## Ag₈As₈O₂₇ [C222]
ML-r²SCAN results
volume: 13.9 Å³ per atom

## Ca₂₃GeHf₄O₃₂ [Cm]
ML-r²SCAN results
volume: 14.0 Å³ per atom

## Mg2Mn27Cu4Si2Ge [C2/m]
ML-r²SCAN results
volume: 14.1 Å³ per atom

## HfV9BN3 [Cm]
ML-r²SCAN+rVV10 results
volume: 11.3 Å³ per atom

## GeMg₆O₁₆SiSn₃ [Fd3̄m]
ML-PBE0 results
volume: 10.5 Å³ per atom

## FeH₂Na₂O₆V₂ [Pnma]
ML-r²SCAN+U results
volume: 10.20 Å³ per atom

## SmV11Si2Ge8W2 [P4/nmm]
ML-r²SCAN results
volume: 14.6 Å³ per atom

## strontium lanthanum titanium oxide SrLa₄Ti₄O₁₅ [P3c1]
ML-r²SCAN results
volume: 12.4 Å³ per atom

## intermetallic SmFe₄Ga₈ [R3̄m]
ML-r²SCAN results
volume: 15.4 Å³ per atom

## intermetallic Ni₃Pt₄ [R3c]
ML-r²SCAN results
volume: 13.5 Å³ per atom

## CaGaAlS4 [Fddd]
ML-r²SCAN+rVV10 results
volume: 22.2 Å³ per atom

## Sm3CuVS7 [P63]
ML-r²SCAN results
volume: 21.0 Å³ per atom